Properties predicted by machine learning for real and hypothetical materials (not simulated directly):

Calculations on Mg2Ti4CoPd3 (Cm) with ML-r²SCAN yield a minimum Drude plasma frequency over polarization directions of 1.8 eV.
Calculations on monoclinic Sr2Co4As3P (#12) with ML-r²SCAN yield a minimum Drude plasma frequency over polarization directions of 2.3 eV.
Calculations on trigonal Sc2PdGa6 (#164) with ML-r²SCAN yield a minimum Drude plasma frequency over polarization directions of 4.1 eV.
Calculations on Al7V2Ga7 (P2/m) with ML-r²SCAN yield a minimum Drude plasma frequency over polarization directions of 2.1 eV.
Calculations on tetragonal Ca5La2In10Cu3 (#83) with ML-r2SCAN+rVV10 yield a minimum Drude plasma frequency over polarization directions of 2.5 eV.
With ML-r²SCAN, we obtain for tetragonal Mg6Zn7Cu6As2Pt24 (#123) a minimum Drude plasma frequency over polarization directions of 3.7 eV.
With ML-r²SCAN, we obtain for hexagonal Hf3Nb2Ga3 (#193) a minimum Drude plasma frequency over polarization directions of 2.1 eV.
With ML-r²SCAN, we obtain for tetragonal Zn3B3IrPt15 (#129) a minimum Drude plasma frequency over polarization directions of 3.1 eV.
Calculations on Sr2FeGe3 (Fmmm) with ML-r²SCAN yield a minimum Drude plasma frequency over polarization directions of 1.4 eV.
With ML-r²SCAN, we obtain for trigonal SrRhSn11 (#164) a minimum Drude plasma frequency over polarization directions of 3.0 eV.
With ML-r²SCAN, we obtain for ZrNiRhAl2 (P4/nmm) a minimum Drude plasma frequency over polarization directions of 3.2 eV.
With ML-r²SCAN, we obtain for tetragonal Re3RuIr2 (#123) a minimum Drude plasma frequency over polarization directions of 6.7 eV.
With ML-r²SCAN, we obtain for monoclinic La4Ta2Mg5 (#8) a minimum Drude plasma frequency over polarization directions of 1.8 eV.
With ML-r²SCAN, we obtain for VWP2 (P-3m1) a minimum Drude plasma frequency over polarization directions of 4.0 eV.
With ML-r²SCAN, we obtain for orthorhombic TiNb6V4Mo3 (#35) a minimum Drude plasma frequency over polarization directions of 4.3 eV.
With ML-r2SCAN+rVV10, we obtain for MnCl3 (P63/mcm) a minimum Drude plasma frequency over polarization directions of 0.7 eV.
Calculations on monoclinic CuAg3 (#12) with ML-r²SCAN yield a minimum Drude plasma frequency over polarization directions of 8.6 eV.
Calculations on VRh2Pt (Ama2) with ML-r²SCAN yield a minimum Drude plasma frequency over polarization directions of 3.7 eV.
Calculations on monoclinic Sr2AgAu6Bi (#12) with ML-r²SCAN yield a minimum Drude plasma frequency over polarization directions of 2.6 eV.
Calculations on orthorhombic La2PtCu3 (#25) with ML-r²SCAN yield a minimum Drude plasma frequency over polarization directions of 3.8 eV.
Calculations on rhombohedral InCu2Sn4 (#166) with ML-r²SCAN yield a minimum Drude plasma frequency over polarization directions of 6.0 eV.
Calculations on tetragonal TiPd2Cu (#139) with ML-r²SCAN yield a minimum Drude plasma frequency over polarization directions of 3.6 eV.
Calculations on Sr7In13 (P-3m1) with ML-r²SCAN yield a minimum Drude plasma frequency over polarization directions of 2.4 eV.
Calculations on tetragonal ZrAu4Mg2Ge4 (#121) with ML-r²SCAN yield a minimum Drude plasma frequency over polarization directions of 2.4 eV.
With ML-r²SCAN, we obtain for monoclinic Ni3Mg7 (#12) a minimum Drude plasma frequency over polarization directions of 4.8 eV.
With ML-r²SCAN, we obtain for SrGd6Ni2Sn3Ir2 (P1) a minimum Drude plasma frequency over polarization directions of 1.4 eV.
With ML-r²SCAN, we obtain for orthorhombic NbFe8Mo7C8 (#43) a minimum Drude plasma frequency over polarization directions of 1.8 eV.
Calculations on HfTi2Zr (Cmcm) with ML-r²SCAN yield a minimum Drude plasma frequency over polarization directions of 3.0 eV.
Calculations on hexagonal Fe6NiMn (#187) with ML-r²SCAN yield a minimum Drude plasma frequency over polarization directions of 3.9 eV.
With ML-r²SCAN, we obtain for Ca2Zn3Mg (Fmmm) a minimum Drude plasma frequency over polarization directions of 5.1 eV.
Calculations on orthorhombic Y6AuSi5 (#65) with ML-r²SCAN yield a minimum Drude plasma frequency over polarization directions of 2.1 eV.
Calculations on monoclinic AsSc6Te2S3 (#12) with ML-r²SCAN yield a minimum Drude plasma frequency over polarization directions of 1.8 eV.